According to ML-r²SCAN, NaYHf2N4 in Cmcm, #63 has a formation energy with spin-orbit coupling of -1.7 eV/atom.